# Approximate values from a learned model for real and hypothetical materials (not first-principles results)

We ran ML-r2SCAN+rVV10 with HSE06 band edges on the Zr(0001)/BaO-terminated BaZrO$_3$(001) interface and found that its Schottky barrier Φ$_n$ is 0.51 eV.
When Sn$_5$Ti$_6$La$_2$Se$_7$O$_{15}$ [P$\bar{1}$] is calculated with ML-r2SCAN+rVV10, the shear modulus is 33.8 GPa.
When GaAl$_2$Y$_5$Ge$_3$ [P1] is calculated with ML-r2SCAN, the ħω_p is 2.54 eV.
We ran ML-DD-RSH-CAM on Al replacing Sn in SnAg$_2$GeS$_4$ [Pmn2$_1$] (remark: further charges may be stable) and found that its (0/-) defect level above the top of the valence band is 1.54 eV.
We ran ML-r2SCAN+rVV10 with HSE06 band edges on monolayer InSe on Cu(100) (remark: this method failed a lab check) and found that its Schottky barrier Φ$_n$ is 0.23 eV.
We ran ML-r2SCAN on CrSi deposited on GaN(000$\bar{1}$) and found that its interfacial energy γ is 1.88 J/m2.
When GaTi$_2$N MAX phase is calculated with ML-r2SCAN+rVV10, the predicted band gap E$_g$ is 0.00 eV.
We ran ML-r2SCAN+rVV10 on Fm-3m Pt(100) on Pm-3m SrMg(100) (remark: this method failed a lab check) and found that its interface separation energy is 4.06 J/m2.
When BaCsSi$_2$NH$_6$F$_{22}$ [P1] is calculated with ML-r2SCAN, the predicted band gap E$_g$ is 4.96 eV.
When BeMgS$_2$ [R3m] is calculated with ML-r2SCAN, the electronic contribution to the dielectric constant from r2SCAN is 4.42.
When Sc$_2$Ge$_2$O$_7$ [P2$_1$/m] is calculated with ML-r2SCAN+rVV10, the incompressibility is 132 GPa.
When B$_{0.7}$Al$_{0.3}$O$_{1.5}$ on a 1L-WSe$_2$ substrate is calculated with ML-r2SCAN with hybrid band edges (remark: a learned potential made the glass; this method failed a lab check), the conduction band offset (insulator minus the semiconductor) is 2.33 eV.
We ran ML-HSE06 with spin–orbit coupling on the interface of SiGe (Ge fraction 0.15625) with InGaAs (In fraction 0.25) (substrate: In$_{0.75}$Al$_{0.25}$As(001)) (remark: this method failed a lab check) and found that its conduction band offset E$_c$(second layer) − E$_c$(first layer) is 0.20 eV.
When Al on Mg's site in Mg3ZnO4 [Pmmm] is calculated with ML-HSE06 (remark: further charges may be stable), the (+/0) defect level above the top of the valence band is 4.94 eV.
When InAlTb$_2$S$_3$O$_3$ [C2/c] is calculated with ML-r2SCAN, the E$_{form}$ is -2.58 eV/atom.
We ran ML-HSE06 with spin–orbit coupling on the interface of Ge with Si$_{0.5}$Ge$_{0.375}$Sn$_{0.125}$ (substrate: Si$_{0.875}$Ge$_{0.125}$(001)) (remark: this method failed a lab check) and found that its conduction band offset E$_c$(second layer) − E$_c$(first layer) is -0.29 eV.
We ran an ML model of a dielectric-dependent hybrid with spin–orbit coupling on KNbO3/La0.5Y0.5ScO3 on La0.5Bi0.5Al0.25In0.75O3(001) (remark: this method failed a lab check) and found that its conduction band offset E$_c$(second layer) − E$_c$(first layer) is 3.23 eV.
We ran ML-r2SCAN+rVV10 on CsScTe2 [R-3m] (remark: without LO-TO splitting) and found that its maximum zone-center phonon frequency (no LO-TO splitting) is 229 cm-1.
We ran ML-r2SCAN on MgCd7O8 [F-43m] and found that its electronic contribution to the dielectric constant from r2SCAN is 5.46.
We ran ML-r2SCAN on amorphous Sb5S50Si45 (remark: a learned potential made the glass) and found that its static k value is 6.74.
When In$_6$PtCo$_5$ [Cmmm] is calculated with ML-r2SCAN, the incompressibility is 123 GPa.
When Sb$_3$Be/Al$_2$O$_3$ is calculated with ML-r2SCAN (remark: a learned potential made the glass; this method failed a lab check), the effective work function is 4.13 eV.
We ran ML-r2SCAN+rVV10 with HSE06 band edges on Pd on Te's site in HgZn3Te4 [Pmn21] (in the growth that favours it most) (remark: further charges may be stable) and found that its formation energy with the Fermi level at midgap is 2.04 eV.
We ran ML-r2SCAN with hybrid band edges on amorphous Ta0.8Dy0.2O2.3 on GaN (remark: a learned potential made the glass; this method failed a lab check; 4f levels left out) and found that its conduction band offset (insulator minus the semiconductor) is 1.43 eV.